Rough figures, taken from calculations and perturbed at random

Within approximate HSE06, Al on Si's site next to Al on Si's site in β-SiC (remark: Al_Si(0) may not be converged) is found to have a binding energy (positive if they attract) (Al_Si(0) + Al_Si(0) → Al_Si–Al_Si(0)) of 0.12 eV.
Within approximate HSE06, a complex of the Zr_Hf substitutional defect and a single Ba atom replacing Hf at nearest-neighbour separation in monoclinic HfO2 (remark: the host may rearrange around Ba_Hf–Zr_Hf(+1); a lower state of Ba_Hf–Zr_Hf(+1) may be missing; the host may rearrange around Ba_Hf(+1); a lower state of Ba_Hf(+1) may be missing) is found to have a complex binding energy for total charge +1 of -0.28 eV.
A Zr_Si substitution beside substitutional N on the O sublattice in α-quartz SiO2 was studied in approximate HSE06, where its binding energy (positive if they attract) (N_O(+1) + Zr_Si(0) + h⁺ → N_O–Zr_Si(+2)) equals 1.4 eV.
An extra H atom between lattice sites and the Ti_Mo substitutional defect side by side in bulk 2H-MoS2 was studied in approximate HSE06, where its energy gain upon Ti_Mo(-1) + H_i(+1) → Ti_Mo–H_i(0) equals 0.98 eV.
Within approximate HSE06, the La-on-Hf substitution and one Y atom in place of a host Hf atom side by side in HfSiO4 [I41/amd] is found to have a Fermi-level-dependent binding energy at the conduction band's bottom of -0.46 eV.
The 1NN complex of one C atom in an interstitial position with the N interstitial in Si-I was studied in approximate HSE06, where its neutral binding energy equals 3.42 eV.
Within approximate HSE06, the first-neighbour pair formed by one Cl atom in place of a host O atom and a single Ge atom replacing Al in alpha-Al2O3 [R-3c] is found to have a binding energy associated with Cl_O(+1) + Ge_Al(-1) → Cl_O–Ge_Al(0) of 1.18 eV.